# Learned estimates of DFT results for known or invented materials (not calculations)

* V3BiRa2O11 [No. 14]: ML-DFT-r2SCAN elastic tensor component C13 39 GPa
* LaBa4Pd5 [P4/mmm]: ML-DFT-r2SCAN elastic tensor component C13 31 GPa
* Al2Pd4ZrIn [No. 187]: ML-DFT-r2SCAN elastic tensor component C13 104 GPa
* Au2Ni7 [R-3m]: ML-DFT-r2SCAN elastic tensor component C13 117 GPa
* AuCuPd [No. 107]: ML-DFT-r2SCAN elastic tensor component C13 162 GPa
* Zn6Ca5Sr [No. 65]: ML-DFT-r2SCAN elastic tensor component C13 25 GPa
* PuO [No. 194]: ML-DFT-r2SCAN elastic tensor component C13 78 GPa
* C17H18O4S [No. 4]: ML-r²SCAN+rVV10 elastic tensor component C13 8 GPa
* NbZr2Se4 [No. 12]: ML-r²SCAN+rVV10 elastic tensor component C13 48 GPa
* ZnNiTi4 [No. 123]: ML-DFT-r2SCAN elastic tensor component C13 119 GPa
* Fe2Co2Dy [No. 139]: ML-DFT-r2SCAN elastic tensor component C13 102 GPa
* InIrCa [No. 62]: ML-DFT-r2SCAN elastic tensor component C13 73 GPa
* CdCu2GeTeS3 [No. 8]: ML-DFT-r2SCAN elastic tensor component C13 57 GPa
* Y2ScB6 [Pbam]: ML-DFT-r2SCAN elastic tensor component C13 66 GPa
* CsMgBr3 [R3m]: ML-r²SCAN+rVV10 and r²SCAN elastic tensor component C13 12 GPa
* CaGeSnO5 [No. 9]: ML-DFT-r2SCAN elastic tensor component C13 74 GPa
* MoGa2CrO6 [No. 15]: ML-r²SCAN+U elastic tensor component C13 142 GPa
* MnZnDy2O6 [No. 148]: ML-r²SCAN+U elastic tensor component C13 118 GPa
* Cu2P2O7 [No. 43]: ML-PBEsol+U elastic tensor component C13 68 GPa
* Cu3Mn [No. 194]: ML-DFT-r2SCAN elastic tensor component C13 84 GPa
* In2NiCa2Ge4 [No. 139]: ML-DFT-r2SCAN elastic tensor component C13 46 GPa
* Zn2Co3Fe2 [No. 166]: ML-DFT-r2SCAN elastic tensor component C13 72 GPa
* KNd2AgS4 [Cmcm]: ML-r²SCAN+rVV10 elastic tensor component C13 31 GPa
* Sc3Al [P4/mmm]: ML-DFT-r2SCAN elastic tensor component C13 48 GPa
* IrCoIn2Be2Mg4 [No. 99]: ML-DFT-r2SCAN elastic tensor component C13 48 GPa
* Al5Ni [No. 167]: ML-DFT-r2SCAN elastic tensor component C13 65 GPa
* Ni2Cd4Mn2BaGe5 [No. 115]: ML-DFT-r2SCAN elastic tensor component C13 49 GPa
* Sn6AgSc2 [No. 173]: ML-DFT-r2SCAN elastic tensor component C13 44 GPa
* Ca8In12Co5Ge12Pd3 [No. 38]: ML-DFT-r2SCAN elastic tensor component C13 45 GPa
* In2Pd7Ca3 [No. 166]: ML-DFT-r2SCAN elastic tensor component C13 68 GPa
* Mn3Se4 [No. 139]: ML-DFT-r2SCAN elastic tensor component C13 35 GPa
* Pb3Bi2Th4S3 [No. 11]: ML-r²SCAN+rVV10 elastic tensor component C13 48 GPa